ML estimates for known or invented materials (not calculations).

We ran ML-r2SCAN+rVV10 with HSE06 band edges on a RuAl(110)/ZnWO4(010) (wolframite type) stack and found that its electron barrier is 0.50 eV. We ran ML-r2SCAN+rVV10 with HSE06 band edges on a Pb(001)/BaO(001) (rock salt type) stack and found that its electron barrier is 1.45 eV. We ran ML-r2SCAN+rVV10 with HSE06 band edges on a Bi(0001)/SnO2-terminated BaSnO3(001) (cubic perovskite type) stack and found that its electron barrier is 0.13 eV. We ran ML-r2SCAN+rVV10 with HSE06 band edges on a CuAu(101)/HfO2(210) (polar orthorhombic hafnia structure) stack and found that its electron barrier is 2.97 eV. When a Hf(0001)/Sc2Si2O7(111) (thortveitite type) stack is calculated with ML-r2SCAN+rVV10 with HSE06 band edges, the electron barrier is 1.57 eV. When an Ag(001)/MgCO3(10−14) (calcite type) stack is calculated with ML-r2SCAN+rVV10 with HSE06 band edges, the electron barrier is 2.45 eV. When a Ti(0001)/Bi2O3(010) (bismite type) stack is calculated with ML-r2SCAN+rVV10 with HSE06 band edges, the electron barrier is 1.11 eV. When Au(111) on SrO(110) (rock salt structure) is calculated with ML-r2SCAN+rVV10 with HSE06 band edges, the electron barrier is 2.49 eV. When a CoAl(110)/MgCO3(10−14) (calcite type) stack is calculated with ML-r2SCAN+rVV10 with HSE06 band edges, the electron barrier is 2.74 eV. We ran ML-r2SCAN+rVV10 with HSE06 band edges on Os(0001) on ZrO2(210) (polar orthorhombic hafnia structure) and found that its electron barrier is 2.38 eV. When a Cu(001)/Hf-terminated SrHfO3(101) (orthorhombic perovskite type) stack is calculated with ML-r2SCAN+rVV10 with HSE06 band edges, the electron barrier is 2.47 eV. We ran ML-r2SCAN+rVV10 with HSE06 band edges on a La(111)/TiO2(101) (rutile structure) stack and found that its electron barrier is 0.35 eV. When a Cr(110)/SrSnO3(001) (orthorhombic perovskite type) stack is calculated with ML-r2SCAN+rVV10 with HSE06 band edges, the electron barrier is -0.25 eV. We ran ML-r2SCAN+rVV10 with HSE06 band edges on Al(111) on SrMoO4(001) (scheelite structure) and found that its electron barrier is 0.58 eV. When Sb(0001) on BaF2(111) (fluorite structure) is calculated with ML-r2SCAN+rVV10 with HSE06 band edges, the electron barrier is 4.17 eV. When a Co(0001)/BaF2(110) (fluorite type) stack is calculated with ML-r2SCAN+rVV10 with HSE06 band edges, the electron barrier is 3.56 eV. When a CuZn(110)/Hf-terminated SrHfO3(101) (orthorhombic perovskite type) stack is calculated with ML-r2SCAN+rVV10 with HSE06 band edges, the electron barrier is 2.70 eV. We ran ML-r2SCAN+rVV10 with HSE06 band edges on a Sc(0001)/YAlO3(001) (orthorhombic perovskite type) stack and found that its electron barrier is 2.45 eV. We ran ML-r2SCAN+rVV10 with HSE06 band edges on a TiN(001)/BiOCl(001) (matlockite type) stack and found that its electron barrier is -0.43 eV. When Cu(001) on CaO(001) (rock salt structure) is calculated with ML-r2SCAN+rVV10 with HSE06 band edges, the electron barrier is 2.62 eV. We ran ML-r2SCAN+rVV10 with HSE06 band edges on a Re(0001)/La2O3(0001) (A-type sesquioxide type) stack and found that its electron barrier is 1.87 eV. When Re(0001) on GaN(11−20) (wurtzite structure) is calculated with ML-r2SCAN+rVV10 with HSE06 band edges, the electron barrier is 1.10 eV. We ran ML-r2SCAN+rVV10 with HSE06 band edges on a K(110)/Li3PO4(110) (lithiophosphate type) stack and found that its electron barrier is 2.64 eV. When Cr(110) on KCl(001) (rock salt structure) is calculated with ML-r2SCAN+rVV10 with HSE06 band edges, the electron barrier is 1.82 eV. We ran ML-r2SCAN+rVV10 with HSE06 band edges on a Pd(001)/Li2CO3(001) (zabuyelite type) stack and found that its electron barrier is 4.31 eV. We ran ML-r2SCAN+rVV10 with HSE06 band edges on a Ce(001)/Mg-terminated KMgF3(001) (cubic perovskite type) stack and found that its electron barrier is 2.60 eV. When Ru(0001) on YF3(111) (β-YF3 structure) is calculated with ML-r2SCAN+rVV10 with HSE06 band edges, the electron barrier is 4.17 eV. When a Rh(001)/Al2O3(100) (β-gallia structure) stack is calculated with ML-r2SCAN+rVV10 with HSE06 band edges, the electron barrier is 2.91 eV. We ran ML-r2SCAN+rVV10 with HSE06 band edges on a Cu(001)/BeO(11−20) (wurtzite type) stack and found that its electron barrier is 4.98 eV. We ran ML-r2SCAN+rVV10 with HSE06 band edges on an Os(0001)/Al-terminated LiAlO2(101) (γ-LiAlO2 type) stack and found that its electron barrier is 3.43 eV. When a Cu(001)/NaF(001) (rock salt type) stack is calculated with ML-r2SCAN+rVV10 with HSE06 band edges, the electron barrier is 3.98 eV. When a V(110)/SiO2(101) (α-cristobalite structure) stack is calculated with ML-r2SCAN+rVV10 with HSE06 band edges, the electron barrier is 3.17 eV.